1. triclinic K3RbGa4P8O28 [#2]: ML-DFT-r2SCAN r2SCAN band gap without spin-orbit coupling 5.52 eV
2. monoclinic C12H22N2O3S [#7]: ML-r²SCAN+rVV10 shifted to the HSE06 gap direct absorption edge (α = 10 μm⁻¹) 5.43 eV